Learned estimates of DFT results for materials that may not exist (not first-principles results).

(011̄5) La₂Pt₃Ge surface (#166) by ML-r2SCAN -> electron work function 2.97 eV